Estimates, from a fitted model

For each compound: ML-estimated direct gap [electron volts]; ML-estimated Debye temperature [K]; ML-estimated highest Γ-point phonon frequency [cm⁻¹]
PdP3As3 is 1.0 326 420
PrBiSBr4 is 2.6 153 250
As3IrB3 is 1.5 454 760
CTe2 is 1.7 113 1100
BaCeTe3Cu is 1.1 174 170
ZrAs2S7 is 2.1 233 480
AlO is 4.0 656 710
N0.57Nb0.5O1.5Zr0.43 is 2.8 539 860
NbIO is 1.3 218 610
OsB3Ge3 is 1.3 476 690